Machine-learning estimates, not calculations

Calculations on the Be_Si-Sb_Si pair in 4H-SiC (P63mc) with ML-HSE06 (remark: shallow levels aren't counted) yield a 0/-1 ionization level above the VBM of 0.71 eV.
Calculations on a single N atom replacing O with the Sn_Y substitutional defect as its nearest neighbour in C-type Y2O3 with surrogate HSE06 (remark: shallow levels aren't counted) yield a +4/+3 level, VBM-referenced of 0.97 eV.
Calculations on one Fe atom in an interstitial position and Na substituting for Si on neighbouring sites in silicon with ML-estimated HSE06 yield an energy lowering upon pairing, Na_Si(-1) + Fe_i(+1) → Na_Si–Fe_i(0) of 1.3 eV.
With ML-HSE06, we obtain for one Cu atom in an interstitial position as a nearest neighbour of In substituting for O in bixbyite In2O3 (Ia-3) (remark: shallow levels aren't counted) a transition level above valence band (+7/+6) of 0.55 eV.